ML estimates for known or invented materials

Crystal & Symmetry & Theory & Surface energy [J/m2] \\
\hline
Ta$_{4}$GeSi$_{7}$(11$\bar{2}$) surface & C2 & ML-r²SCAN & 2.0 \\